AlCl₃ (aluminum trichloride) (Pnma, no. 62); ML-r2SCAN meta-GGA; phonon free energy F<sub>ph</sub>(200 K): 21.5 meV/atom
CaSiO<sub>3</sub> (I4<sub>1</sub>22, #98); ML-r2SCAN meta-GGA; phonon free energy F<sub>ph</sub>(200 K): 76.6 meV/atom
Zr2CrSe3S (Cm); ML-r2SCAN meta-GGA; phonon free energy F<sub>ph</sub>(200 K): 9.0 meV/atom
BaMnB<sub>2</sub>O<sub>5</sub> (P2<sub>1</sub>/c, #14); ML-r²SCAN+U; phonon free energy F<sub>ph</sub>(200 K): 82.3 meV/atom